Machine-learning estimates, not calculations

crystal  method  remark  work of separation W_sep [J m-2]
Pt2Si (101) on a SrAl4O7 (100) substrate  surrogate r2SCAN+rVV10  this method failed a lab check: work of separation  0.76
Au (001) on top of Sr-ended SrVO3 (001)  surrogate r2SCAN+rVV10  this method has passed no lab check, and failed one on pairs that react  1.26
RuB2 (001) on a BaBr2 (001) substrate  surrogate r2SCAN+rVV10  this method failed a lab check: work of separation  0.88
Cr (111) on a SrMg (100) substrate  surrogate r2SCAN+rVV10  -  2.28